Within ML-DFT-r2SCAN, tetragonal ordered AuGa₁.₅Al₀.₅ (#123) is found to have a reflectance (650 nm) of 71.4 %.

tetragonal Cu₂MnGeO₄ (#82) was studied in ML-DFT-r2SCAN, where its elastic constant (C44) equals 27.2 GPa.

Within ML-DFT-r2SCAN, tetragonal CaCuAl₅ (#123) is found to have an interband ε2 (1.5 eV) of 30.6.

rhombohedral NaPbO₂ (#166) was studied in ML-DFT-r2SCAN, where its plasmonic quality −ε1/ε2 at 633 nm equals 0.00.

Within ML-DFT-r2SCAN, tetragonal Mn₃Pd₁₂In (#123) is found to have a resistivity times mean free path along worst axis of 13.5 ×10⁻¹⁶ Ω m².

Within ML-DFT-r2SCAN, LiV2O4 (C2/m) is found to have a log moment slope with log volume of 0.19.

Within ML-DFT-r2SCAN, hexagonal MgCrB₄ (#191) is found to have a unscreened plasma energy of free electrons of 3.42 eV.

Within ML-PBEsol, of the electrons alone, at long wavelengths, monoclinic SrP₂TeO₈ (#14) is found to have a refractive index of 1.84.